# Surrogate-model predictions (not calculations)

With ML-r²SCAN+U, we obtain for GdCrTeO6 (P-31c) an electron effective mass of 1.35 m0.